Estimated by a model fitted to DFT

* Imm2 Cu2SnTe3(010) on Pm-3n W(100): estimated r²SCAN+rVV10 work of separation 2.5 J/m^2
* Cr2AlC (0001) (P63/mmc)/YGa2 (11-20) (P6/mmm) interface: estimated r²SCAN+rVV10 work of separation 3.83 J/m^2
* Fm-3m Pt(110) on Pm-3m ScAl3(100): estimated r²SCAN+rVV10 work of separation 5.55 J/m^2
* HfRu (110) (Pm-3m)/Ti2C (110) (Fd-3m) interface: estimated r²SCAN+rVV10 work of separation 3.68 J/m^2
* CuInSe2 (110) (I-42d)/PbTiO3 (100) (P4mm) interface: estimated r²SCAN+rVV10 work of separation 0.68 J/m^2
* ThN (100) (Fm-3m)/GeAsSe (001) (Pnna) interface: estimated r²SCAN+rVV10 (remark: this method failed a lab check: work of separation) work of separation 1.58 J/m^2
* IrO2 (100)/Cu (111) interface: estimated r²SCAN+rVV10 (remark: this method has passed no lab check, and failed one on pairs that react) work of separation 2.59 J/m^2
* FeCo (110) (Pm-3m)/Ir2P (110) (Fm-3m) interface: estimated r²SCAN+rVV10 work of separation 4.52 J/m^2
* Cd(0001) on ZnO(10−10) (wurtzite structure): estimated r²SCAN+rVV10 (remark: this method failed a lab check: a work of adhesion's change between two substrates) work of separation 0.88 J/m^2
* LaZn5 (11-21) (P6/mmm)/ZrGeO4 (001) (I41/a) interface: estimated r²SCAN+rVV10 (remark: this method failed a lab check: work of separation) work of separation 1.46 J/m^2
* R-3 Te4O9(0001) on R-3m KLaTe2(0001): estimated r²SCAN+rVV10 work of separation 0.52 J/m^2
* zinc blende-type BN (110)/Ni (001) interface: estimated r²SCAN+rVV10 (remark: this method failed its lab check) work of separation 2.33 J/m^2
* LaRh (010) (Cmcm)/SrBi2Ta2O9 (100) (Cmc21) interface: estimated r²SCAN+rVV10 (remark: this method failed a lab check: work of separation) work of separation 2.22 J/m^2
* P4/mmm CuAu(001) on Fd-3m LaNi2(100): estimated r²SCAN+rVV10 work of separation 3.3 J/m^2
* Re (0001) (P63/mmc)/PtS (112) (P42/mmc) interface: estimated r²SCAN+rVV10 (remark: this method failed a lab check: work of separation) work of separation 2.93 J/m^2
* Nb5Se4 (110) (I4/m)/ZrO2 (110) (Pca21) interface: estimated r²SCAN+rVV10 (remark: this method failed a lab check: work of separation) work of separation 1.2 J/m^2
* Im-3m Fe(100) on R-3m KErS2(10-14): estimated r²SCAN+rVV10 (remark: this method failed a lab check: work of separation) work of separation 1.16 J/m^2
* Pm-3m ScAl3(111) on Fm-3m Co2MnGe(110): estimated r²SCAN+rVV10 work of separation 3.45 J/m^2
* C (0001) (P63/mmc)/La (0001) (P63/mmc) interface: estimated r²SCAN+rVV10 work of separation 0.91 J/m^2
* NbN (10-11) (P-6m2)/KInTe2 (110) (I4/mcm) interface: estimated r²SCAN+rVV10 (remark: this method failed a lab check: work of separation) work of separation 2.07 J/m^2
* Ru (0001) (P63/mmc)/BaMoO4 (101) (I41/a) interface: estimated r²SCAN+rVV10 (remark: this method failed a lab check: work of separation) work of separation 0.8 J/m^2
* AlInAs2 (100) (P-4m2) [zincblende (110)]/CuInSe2 (101) (I-42d) interface: estimated r²SCAN+rVV10 work of separation 0.8 J/m^2
* Ti2AlC (0001) (P63/mmc)/HfMo2 (111) (Fd-3m) interface: estimated r²SCAN+rVV10 work of separation 5.46 J/m^2
* P63/mmc Zn(0001) on Pmc21 InGaN2(010) [wurtzite (10-10)]: estimated r²SCAN+rVV10 (remark: this method failed a lab check: work of separation) work of separation 1.71 J/m^2
* SrSn (001) (Cmcm)/CuAlS2 (101) (I-42d) interface: estimated r²SCAN+rVV10 (remark: this method failed a lab check: work of separation) work of separation 1.32 J/m^2
* TiB (101)/Li (110) interface: estimated r²SCAN+rVV10 (remark: this method has passed no lab check, and failed one on pairs that react) work of separation 2.48 J/m^2
* Cu3Au (111) (Pm-3m)/SnSe (100) (Pnma) interface: estimated r²SCAN+rVV10 (remark: this method failed a lab check: work of separation) work of separation 1.1 J/m^2
* P63/mmc Ti2AlN(0001) on P63/m Nb3Te4(10-10): estimated r²SCAN+rVV10 work of separation 2.31 J/m^2
* W5Si3 (101) (I4/mcm)/Ir (111) (Fm-3m) interface: estimated r²SCAN+rVV10 work of separation 5.28 J/m^2
* La10Si8O3 (10-10) (P6/mmm)/Zr5Te6 (10-11) (P-3m1) interface: estimated r²SCAN+rVV10 work of separation 1.3 J/m^2
* Ag2BaSnSe4 (001) (I222)/SrCO3 (101) (Pnma) interface: estimated r²SCAN+rVV10 work of separation 0.44 J/m^2
* LaMg3 (100) (Fm-3m)/IrSi (011) (Pnma) interface: estimated r²SCAN+rVV10 work of separation 2.96 J/m^2